{"compound": "Al6Ge2Ir2RhZr2", "space_group": "Amm2", "method": "ML-r²SCAN, quasi-harmonic to first order", "r2SCAN-calculated average linear thermal expansivity at T = 300 K [10⁻⁶/K]": 9}
{"compound": "Si2S5", "space_group": "C2/c", "system": "(311) surface", "method": "ML-r²SCAN+rVV10", "E_surf [J/m²]": 0.1}
{"compound": "Nb3Ga2/BP(001) contact", "method": "ML-r²SCAN with HSE06 band edges", "remark": "this method failed a lab check", "Schottky barrier Φ_n [eV]": 1.1}
{"compound": "Cu2Ga2Te3S", "space_group": "C2", "system": "Mg on Cu's site", "method": "an ML model of the study of a defect (r²SCAN+rVV10, against HSE06's band edges)", "remark": "further charges may be stable", "defect formation energy at mid-gap under the most favorable growth conditions [eV]": 1.1}
{"compound": "N26Si74 glass (density 2.598 g/cm³)", "method": "ML-r²SCAN+rVV10", "remark": "a learned potential made the glass", "modulus of elasticity in tension [GPa]": 152}
{"compound": "Ge2LaLiTi", "space_group": "P3m1", "method": "ML-DFT-r2SCAN", "formation energy per atom [eV per atom]": -0.7}
{"compound": "BaZr0.5Sn0.5O3/BiScO3 on K0.5Na0.5TaO3(001)", "method": "an ML model of a dielectric-dependent hybrid with spin–orbit coupling", "remark": "this method failed a lab check", "valence band step from BiScO3 to BaZr0.5Sn0.5O3 [eV]": -1.4}
{"compound": "Cu6GaMg17", "space_group": "Pnma", "method": "ML-DFT-r2SCAN", "predicted band-gap energy [eV]": 0.0}
{"compound": "Pt(110) deposited on YOF(0001)", "method": "ML-r²SCAN+rVV10 with HSE06 band edges", "remark": "this method failed a lab check", "Schottky barrier Φ_n [eV]": 3.8}
{"compound": "monolayer PtS2 supported on As(0001)", "method": "ML-r²SCAN+rVV10", "work of adhesion W_adh for rigid separation [J/m²]": 0.3}
{"compound": "As2GeO7", "space_group": "P-1", "method": "ML-HSE06 with spin-orbit coupling", "predicted band-gap energy [eV]": 4.8}
{"compound": "KNa2NpO5", "space_group": "Immm", "method": "ML-DFT-r2SCAN", "predicted band-gap energy [eV]": 1.2}